Compound; Symmetry; Functional; Distance to the next conduction band [eV]
TiSc2BaN4; #63; ML-r2SCAN meta-GGA; 0.4